Surrogate-model predictions

GaSb, interstitial S in the 0 charge state, zinc-blende / ML-HSE06 / migration enthalpy: 0.91 eV
Si, mobile interstitial Cr in charge state +1, diamond-cubic / estimated r2SCAN / migration barrier: 0.76 eV